| Crystal | Space group | Functional | Predicted slope of Eg versus the natural logarithm of volume [eV] |
|---|---|---|---|
| H6PS5Br | R3c, rhombohedral | ML-DFT-r2SCAN | 0.61 |
| Ni2MnV3(PO4)6 | P1 | ML-r2SCAN+U | 0.59 |